Surrogate-model predictions

Calculations on the trigonal Ti6O(0001)/monoclinic TaSb2(001) interface with ML-r2SCAN+rVV10 yield a work per unit area to separate the interface into two free surfaces of 3.9 J/m².
With ML-r2SCAN+rVV10, we obtain for the cubic MgPd(110)/tetragonal CuInTe2(001) interface (remark: this method failed a lab check: work of separation) a work per unit area to separate the interface into two free surfaces of 1.6 J/m².
With ML-r2SCAN+rVV10, we obtain for the cubic TmTl(110)/rhombohedral KPrS2(10-14) interface (remark: this method failed a lab check: work of separation) a work per unit area to separate the interface into two free surfaces of 0.8 J/m².
With ML-r2SCAN+rVV10, we obtain for the cubic Co(111)/monoclinic Ga4GeO8(20-1) interface (remark: this method failed a lab check: work of separation) a work per unit area to separate the interface into two free surfaces of 0.7 J/m².
With ML-r2SCAN+rVV10, we obtain for the hexagonal CoSn(0001)/cubic HfW2(111) interface a work per unit area to separate the interface into two free surfaces of 5.4 J/m².
Calculations on the orthorhombic ZrSi(001)/rhombohedral YOF(01-12) interface with ML-r2SCAN+rVV10 (remark: this method failed a lab check: work of separation) yield a work per unit area to separate the interface into two free surfaces of 1.2 J/m².
With ML-r2SCAN+rVV10, we obtain for the cubic Ac(111)/tetragonal Fe2B(101) interface a work per unit area to separate the interface into two free surfaces of 2.7 J/m².
Calculations on I4/mmm VNi3(101) on C2/m TaAs2(20-1) with ML-r2SCAN+rVV10 yield a work per unit area to separate the interface into two free surfaces of 3.7 J/m².
With ML-r2SCAN+rVV10, we obtain for P4/mmm Ba2Nb5O9(001) on P4/nmm TaMoN(001) a work per unit area to separate the interface into two free surfaces of 2.7 J/m².
Calculations on the orthorhombic ScSi(010)/TiSi2(010) [Fddd] interface with ML-r2SCAN+rVV10 yield a work per unit area to separate the interface into two free surfaces of 2.6 J/m².
With ML-r2SCAN+rVV10, we obtain for the hexagonal TaSi2(10-10)/cubic ScPt(110) interface a work per unit area to separate the interface into two free surfaces of 3 J/m².
Calculations on the cubic YIr2(111)/cubic TbHg(110) interface with ML-r2SCAN+rVV10 yield a work per unit area to separate the interface into two free surfaces of 3.1 J/m².